Machine-learning estimates, not calculations

Within ML-predicted r²SCAN+rVV10, P63/mcm Ti5Si3(0001) on Fm-3m LuS(100) is found to have an interfacial work of separation of 2.02 J m⁻². Sn(100) (I4$_{1}$/amd) on ScNiSb(110) (F$\bar{4}$3m) was studied in ML-predicted r²SCAN+rVV10 (remark: this method failed a lab check: work of separation), where its interfacial work of separation equals 1.46 J m⁻². Within ML-predicted r²SCAN+rVV10, P-3m1 Ta2C(01-11) on Pm-3m ScPt3(100) is found to have an interfacial work of separation of 4.8 J m⁻². Within ML-predicted r²SCAN+rVV10, Nb(111) (Im$\bar{3}$m) on TiN(100) (Fm$\bar{3}$m) is found to have an interfacial work of separation of 2.51 J m⁻². Within ML-predicted r²SCAN+rVV10, Co(10$\bar{1}$0) (P6$_{3}$/mmc) on Ag(110) (Fm$\bar{3}$m) is found to have an interfacial work of separation of 2.93 J m⁻². ZrSi$_{2}$(010) (Cmcm) on Al$_{2}$O$_{3}$(100) (C2/m) was studied in ML-predicted r²SCAN+rVV10 (remark: this method failed a lab check: work of separation), where its interfacial work of separation equals 0.95 J m⁻². Within ML-predicted r²SCAN+rVV10, TaIr$_{3}$(110) (Pm$\bar{3}$m) on NaLuS$_{2}$(10$\bar{1}$4) (R$\bar{3}$m) (remark: this method failed a lab check: work of separation) is found to have an interfacial work of separation of 2.34 J m⁻². Zr$_{5}$Si$_{3}$(0001) (P6$_{3}$/mcm) on HoHg(111) (Pm$\bar{3}$m) was studied in ML-predicted r²SCAN+rVV10, where its interfacial work of separation equals 2.76 J m⁻². ZrPtGe(001) (Pnma) on AlAs(111)A (F$\bar{4}$3m) was studied in ML-predicted r²SCAN+rVV10 (remark: this method failed a lab check: work of separation), where its interfacial work of separation equals 2.14 J m⁻². Mo(110) (Im$\bar{3}$m) on Zn(0001) (P6$_{3}$/mmc) was studied in ML-predicted r²SCAN+rVV10, where its interfacial work of separation equals 3.11 J m⁻². Within ML-predicted r²SCAN+rVV10, VB(010) (Cmcm) on V$_{3}$B$_{2}$(110) (P4/mbm) is found to have an interfacial work of separation of 5.51 J m⁻². TbZn(110) (Pm$\bar{3}$m) on Ir(111) (Fm$\bar{3}$m) was studied in ML-predicted r²SCAN+rVV10, where its interfacial work of separation equals 4.29 J m⁻².